Surrogate-model predictions for real and hypothetical materials (not first-principles results):

## VPt on ZnSe(001)
ML-r2SCAN meta-GGA results
interface energy: 1.18 J/m²

## ZrW₂/β-Ga₂O₃(001) interface
ML-r2SCAN meta-GGA results
interface energy: -1.85 J/m²

## TaPd2 on 6H-SiC(000-1)
ML-r2SCAN meta-GGA results
interface energy: 1.55 J/m²

## PdSn₃/H-terminated diamond(111) interface
ML-r2SCAN meta-GGA results
interface energy: -0.48 J/m²

## Mg2Er on GaN(10-10)
ML-r2SCAN meta-GGA results
interface energy: -1.16 J/m²

## Er₅Si₃/Si(111) interface, with interfacial Sr
ML-r2SCAN meta-GGA results
interface energy: 0.40 J/m²

## Ru2B3 on c-BN(110)
ML-r2SCAN meta-GGA results
interface energy: 3.82 J/m²

## NiZn/ZnS(001) interface
ML-r2SCAN meta-GGA results
interface energy: 0.96 J/m²

## ErPt₂/Cd₂SeTe(001) interface
ML-r2SCAN meta-GGA results
interface energy: 0.24 J/m²

## IrGe/ZnO(0001̄) interface
ML-r2SCAN meta-GGA results
interface energy: 1.35 J/m²

## TiAl on β-Ga2O3(-201)
ML-r2SCAN meta-GGA results
interface energy: -3.34 J/m²

## Cr₃Si/ZnTe(001) interface
ML-r2SCAN meta-GGA results
interface energy: 2.17 J/m²

## Hf₅Si₃/InAs(110) interface
ML-r2SCAN meta-GGA results
interface energy: 0.41 J/m²

## Pt₂Si/BAs(001) interface
ML-r2SCAN meta-GGA results
interface energy: 0.81 J/m²

## Pd₂B/Si(111) interface
ML-r2SCAN meta-GGA results
interface energy: -0.06 J/m²

## AuGa₂/Si(001) interface
ML-r2SCAN meta-GGA results
interface energy: 0.81 J/m²